film of crystalline NiW on a-ZrO$_{2}$; ML-DFT-r2SCAN (remark: a learned potential made the glass; this method failed a lab check); effective work function: 4.06 eV
NH$_{4}$Ta$_{7}$S$_{14}$·3NH$_{3}$ (P3); ML-r2SCAN+rVV10; shear modulus: 14.7 GPa